Rough figures, taken from calculations and perturbed at random

Crystal & Symmetry & Case & Theory & Remark & Result \\
\hline
polar orthorhombic HfO2 & - & nearest-neighbour configuration of substitutional Sr on the Hf site and one Sc atom in place of a host Hf atom & approximate HSE06 & the host may rearrange around Sc_Hf–Sr_Hf(+1); the host may rearrange around Sr_Hf(+1) & stabilization energy of the pair in Sc_Hf(0) + Sr_Hf(+1) → Sc_Hf–Sr_Hf(+1) 0.46 eV \\
wurtzite GaN & P63mc & O_N-F_i complex & approximate HSE06 & F_i can rearrange into a lower defect & binding energy (positive if they attract) (Fermi level at mid-gap) 0.69 eV \\
silicon & - & substitutional Sb on the Si site and a single C atom replacing Si on neighbouring sites & approximate HSE06 & - & complex binding energy with E_F at the valence band's top -0.33 eV \\
quartz (SiO2) & P3221 & single S atom replacing O immediately neighbouring substitutional N on the O site & approximate HSE06 & the host may rearrange around N_O–S_O(+3); N_O–S_O(+3) may not be converged; S_O(+2) may not be converged; the host may rearrange around S_O(+2) & binding energy of the complex formed via N_O(+1) + S_O(+2) → N_O–S_O(+3) 1.42 eV \\